Estimates, from a fitted model

# ML-estimated atomic volume [Å³/atom]; ML-estimated enthalpy of formation from the elements [eV/atom]; ML-estimated highest optical phonon frequency [cm⁻¹]; ML-estimated fusion temperature [K]
LaO₆STa, 13.84, -2.77, 1100, 1600
Si₀.₉₅P₀.₀₅, 20.3, -0.06, 550, 1500
F₂FeKO₃Zn₂, 13.30, -2.12, 740, 1300
Co₂Sc₂Sn, 17.27, -0.48, 300, 1400
RbTbPdO3, 15.66, -2.26, 610, 1700
Al0.2O0.8, 10.73, -1.63, 1100, 830
Tl2I6SeO18, 16.27, -0.48, 840, 650
AgFNaO₄S, 13.35, -1.56, 1200, 780